Surrogate-model predictions

At the ML-estimated HSE06 level, one Pt atom in place of a host Si atom and the C vacancy side by side in 4H-SiC shows a neutral-state association energy of 3.78 eV.
At the estimated HSE06 level, a Ca atom occupying a Sn site paired with a H_i interstitial in rutile SnO2 (remark: shallow levels aren't counted) shows a (+1/0) level measured from the valence band maximum of 0.59 eV.
According to ML-predicted HSE06, the Cl interstitial in charge state -1 in MoS2 (P63/mmc) (bulk 2H) has a kinetic barrier to long-range diffusion of 0.96 eV.
According to estimated HSE06, Be substituting for In next to a Co atom at an interstitial site in cubic In2O3 (remark: shallow levels aren't counted) has a ε(+2/+1) above the valence band maximum of 1.27 eV.
According to surrogate HSE06, the Be_Al-Fe_Al complex in wurtzite AlN has a E_B (neutral) of 0.29 eV.
At the ML-estimated r2SCAN level, W(i)^+6 in HfO2 (monoclinic) shows a migration barrier of 2.37 eV.
According to ML-predicted r2SCAN, interstitial Ga diffusion in LiTaO3 (R3c) (rhombohedral, charge +3) has a migration energy of 1.41 eV.
According to ML-HSE06, an extra, interstitial H atom beside a Ca_Sc substitution in bixbyite Sc2O3 has a binding energy of the +1 complex of 0.21 eV.
At the surrogate HSE06 level, the 1NN complex of substitutional Ca on the Zr site with one In atom in place of a host Hf atom in Hf0.5Zr0.5O2 in hafnia's polar orthorhombic form, with Hf and Zr in alternate (001) planes shows a binding energy of the pair in charge state -1 of 0.43 eV.
According to ML-predicted HSE06, Au on Si's site next to Sc on Si's site in silicon (remark: shallow levels aren't counted) has a ε(0/-1) above the valence band maximum of 0.8 eV.
At the ML-predicted HSE06 level, the K_Zr-Ta_Zr complex in baddeleyite (ZrO2) shows a neutral complex dissociation energy of 3.94 eV.
At the ML-estimated r2SCAN level, the +1 state of interstitial In atoms in litharge-type SnO shows a migration barrier of 0.74 eV.
According to surrogate HSE06, a complex of a Se atom occupying a S site and a Be_i interstitial in 2H-WS2 (P63/mmc) has a binding energy with pair and constituents neutral of 0.03 eV.
At the ML-HSE06 level, a Te_Ge substitution next to substitutional Te on the Ge sublattice in germanium shows a binding energy (positive if they attract) (Te_Ge(+2) + Te_Ge(+2) + 2 e⁻ → Te_Ge–Te_Ge(+2)) of -0.13 eV.
At the ML-predicted HSE06 level, substitutional W on the Ga site immediately neighbouring Al at a site normally held by Ga in beta-Ga2O3 (C2/m) (remark: shallow levels aren't counted) shows a transition level for +1/0 relative to the VBM of 3.54 eV.
At the ML-predicted HSE06 level, W_int^+6 in GeO2 (P3121) (α-quartz) shows a diffusion barrier of 1.8 eV.